Compound & Space group & Theory & Estimated bandgap volume deformation potential αV [eV] \\
\hline
C3H5ClN2O & P21/c, monoclinic & ML-r2SCAN+rVV10 & 0.46 \\
NaZn2O3Br2H3 & P21/m, monoclinic & ML-r²SCAN & -1.22 \\